Calculated results with some random noise added

Within approximate HSE06, a complex of Ba in place of one Hf atom and a Ti_Hf substitution in monoclinic HfO2 is found to have a location of ε(-2/-3) above the valence band edge of 4.1 eV.
A single Cl atom replacing C immediately neighbouring P substituting for C in 4H-SiC was studied in approximate HSE06, where its +3/+2 charge-state transition energy above the VBM equals 1.71 eV.
P in place of one Si atom beside a C_N substitution in beta-Si3N4 was studied in approximate HSE06, where its transition level above valence band (0/-2) equals 4.53 eV.
The Ca_Al substitutional defect next to a single Ge atom replacing Al in α-Al2O3 was studied in approximate HSE06, where its thermodynamic charge transition level (+2/+1) from the valence band equals 0.52 eV.
Within approximate HSE06, the Sc-on-Al substitution in the first coordination shell of an empty N lattice site in wurtzite AlN is found to have a thermodynamic -1/-2 level above the valence band of 4.92 eV.
N in place of one S atom next to a Ti atom occupying a Mo site in 2H-MoS2 [P63/mmc] was studied in approximate HSE06 (remark: N_S–Ti_Mo(-3) may not be converged; at or just beyond a band edge in HSE06), where its -2/-3 charge-state transition energy above the VBM equals 0.5 eV.
N on O's site next to Ta on Zr's site in monoclinic ZrO2 [P21/c] was studied in approximate HSE06, where its transition level for 0/-1 relative to the VBM equals 4.78 eV.
The Mn_Ga-O_N pair in alpha-GaN was studied in approximate HSE06, where its thermodynamic charge transition level (+2/+1) from the valence band equals 0.12 eV.
Tantalum substituting for hafnium paired with the oxygen vacancy in HfZrO4 [Pc] (an ordered alloy) was studied in approximate HSE06, where its transition level above valence band (0/-1) equals 4.87 eV.
Within approximate HSE06, Al substituting for Si adjacent to one N atom in place of a host O atom in α-quartz SiO2 [P3221] is found to have a transition level above valence band (0/-1) of 2.77 eV.